Estimates, from a fitted model

ML-estimated highest phonon frequency [cm⁻¹]:
Ba2ScBi2F13 520
FeBrO 610
La2SnBrN3 660
Ba3SCl2O5 1100
SmMn3YbS9 410
CrSnO4 780
Cs2CoCl3.8F0.2 320
PdZnO2 620
Ca2CdWO6 810